Machine-learning estimates, not calculations

surrogate HSE06 predicts that C_i carrying total charge +2 in HfO2 (monoclinic) has a kinetic barrier to long-range diffusion of 1.43 eV.

ML-r2SCAN gives the +3 state of Mn on interstitial sites in SiC in P63mc (4H) a kinetic barrier to long-range diffusion of 2.82 eV.

estimated HSE06 gives S(i)^-2 in quartz-type GeO2 a migration barrier of 0.47 eV.

ML-predicted r2SCAN predicts that Ni migration by the interstitial mechanism in Ge in Fd-3m (diamond-cubic, charge +2) has a migration barrier of 0.42 eV.

ML-estimated r2SCAN predicts that the 0 state of diffusing Mo interstitials in zinc-blende ZnS has a migration barrier of 1.04 eV.

surrogate r2SCAN predicts that interstitial C diffusion in Al2O3 in C2/m (θ-phase, charge 0) has a kinetic barrier to long-range diffusion of 1.53 eV.

ML-r2SCAN gives Pt migration by the interstitial mechanism in Si2N2O in Cmc21 (orthorhombic, charge +1) a rate-limiting migration barrier of 0.65 eV.

ML-estimated HSE06 gives the interstitial B atom in charge state +3 in GaP in F-43m (zinc-blende) a migration energy of 1.37 eV.